# Output of a DFT surrogate for possibly hypothetical materials (not simulated directly)

When the (01-12) face of rhombohedral CeThN<sub>2</sub> (R-3m, #166) is calculated with ML-r2SCAN+rVV10, the specific surface energy is 1.53 J m⁻².
We ran ML-r2SCAN+rVV10 on the (111) face of cubic BaPd<sub>2</sub> (Fd-3m, #227) and found that its specific surface energy is 0.99 J m⁻².
When the (001) face of tetragonal Y<sub>4</sub>TlSe<sub>3</sub> (I4/mmm, #139) is calculated with ML-r²SCAN, the specific surface energy is 0.65 J m⁻².
We ran ML-r²SCAN on the (130) surface of Pt3ZnB (Cmcm) and found that its specific surface energy is 1.30 J m⁻².
When the (13-1) face of monoclinic Hg<sub>2</sub>TeO<sub>4</sub> (C2/c, #15) is calculated with ML-r²SCAN, the specific surface energy is 0.36 J m⁻².
When the (0001) surface of CsCu8Br (R3m) is calculated with ML-r2SCAN+rVV10, the specific surface energy is 0.18 J m⁻².
When the (100) face of monoclinic AlSe<sub>3</sub> (P2<sub>1</sub>/m, #11) is calculated with ML-r2SCAN+rVV10, the specific surface energy is 0.16 J m⁻².
When the (116) surface of Sr2Fe3Si3 (Immm) is calculated with ML-r²SCAN, the specific surface energy is 1.03 J m⁻².
We ran ML-r²SCAN on the (010) face of orthorhombic Al<sub>3</sub>GeRuO<sub>8</sub> (Cmcm, #63) and found that its specific surface energy is 1.30 J m⁻².
When the (010) face of triclinic SnC<sub>6</sub>P<sub>2</sub>H<sub>18</sub>F<sub>4</sub> (P-1, #2) is calculated with ML-r²SCAN, the specific surface energy is 0.04 J m⁻².
When the (2-21) surface plane of Ag₂HfIrO₅ (P1, no. 1) is calculated with ML-r²SCAN, the specific surface energy is 1.13 J m⁻².
When the (100) surface of Ti5Au6Al (Immm) is calculated with ML-r²SCAN, the specific surface energy is 1.56 J m⁻².